Estimated by a model fitted to DFT

| Crystal | Functional | Work of interfacial separation [J m⁻²] |
|---|---|---|
| F-43m TiNiSn (110) deposited on Fddd Sc2Te3 (001) | surrogate r2SCAN+rVV10 | 2 |